Machine-learning estimates (not calculations).

1. monolayer BiOBr/RhTe<sub>2</sub>: ML-r2SCAN+rVV10 with HSE06 band edges (remark: this method failed a lab check) E<sub>c</sub> − E<sub>F</sub> at the interface 0.23 eV
2. monolayer antimonene/Co(10-10): ML-r2SCAN+rVV10 with HSE06 band edges (remark: this method failed a lab check) E<sub>c</sub> − E<sub>F</sub> at the interface 0.90 eV
3. monolayer Bi2Te3 on IrO2(110): ML-r2SCAN+rVV10 with HSE06 band edges (remark: this method failed a lab check) E<sub>c</sub> − E<sub>F</sub> at the interface -0.32 eV
4. monolayer WSSe (S side down)/In(101): ML-r2SCAN+rVV10 with HSE06 band edges (remark: this method failed a lab check) E<sub>c</sub> − E<sub>F</sub> at the interface 0.25 eV
5. monolayer WSe<sub>2</sub>/TiC(100): ML-r2SCAN+rVV10 with HSE06 band edges (remark: this method failed a lab check) E<sub>c</sub> − E<sub>F</sub> at the interface 0.99 eV
6. monolayer WSSe (Se side down)/Ta(100): ML-r2SCAN+rVV10 with HSE06 band edges (remark: this method failed a lab check) E<sub>c</sub> − E<sub>F</sub> at the interface 0.71 eV
7. monolayer HfSe2 on Sn(100): ML-r2SCAN+rVV10 with HSE06 band edges (remark: this method failed a lab check) E<sub>c</sub> − E<sub>F</sub> at the interface 0.23 eV
8. monolayer MoS<sub>2</sub>/Ti(10-11): ML-r2SCAN+rVV10 with HSE06 band edges (remark: this method failed a lab check) E<sub>c</sub> − E<sub>F</sub> at the interface 1.01 eV
9. monolayer α-In<sub>2</sub>Se<sub>3</sub> (octahedral In down)/TiTe<sub>2</sub>: ML-r2SCAN+rVV10 with HSE06 band edges (remark: this method failed a lab check) E<sub>c</sub> − E<sub>F</sub> at the interface -0.12 eV
10. monolayer BiOBr/PdBi<sub>2</sub>: ML-r2SCAN+rVV10 with HSE06 band edges (remark: this method failed a lab check) E<sub>c</sub> − E<sub>F</sub> at the interface -0.44 eV
11. monolayer MoTe2 on In(001): ML-r2SCAN+rVV10 with HSE06 band edges (remark: this method failed a lab check) E<sub>c</sub> − E<sub>F</sub> at the interface 0.46 eV
12. monolayer BiOI/ZrSiTe: ML-r2SCAN+rVV10 with HSE06 band edges (remark: this method failed a lab check) E<sub>c</sub> − E<sub>F</sub> at the interface 0.10 eV